Cd$_6$FeGeS$_8$ (F$\bar{4}$3m) | ML-r2SCAN meta-GGA | DOS at the Fermi level: 0.113 per eV per atom
Sr4Mg2Pb3I8Cl10 (P21/m) | ML-r²SCAN+rVV10 | 11 component of the elastic stiffness tensor in Voigt notation: 42 GPa
Rb3Hg2ZnCl9 (R-3m) | ML-r²SCAN+U+rVV10 shifted to the HSE06 gap | optical constant n at 589 nm: 1.93
Ru$_4$Al$_3$Sn (Pmmm) | ML-r2SCAN meta-GGA | reflectivity at 650 nm: 31.1 %
RaFe$_2$CaO$_5$ (P4/nmm) | ML-r²SCAN+U | valence-band separation E$_{v1}$ − E$_{v2}$ within the VBM spin channel: 0.017 eV
Cd$_4$Fe$_4$TeAs$_4$Se$_3$ (R3m) | ML-r²SCAN shifted to the HSE06 gap | ordinary refractive index at 589 nm: 3.86
AgPd$_6$S$_6$ (C2/m) | ML-r²SCAN+rVV10 | E$_{coh}$ (SOC): 3.99 eV per atom
TaPdRhIr (Pmmm) | ML-r2SCAN meta-GGA | worst-axis ρ$_{0λ}$: 12.5 ×10⁻¹⁶ Ω m²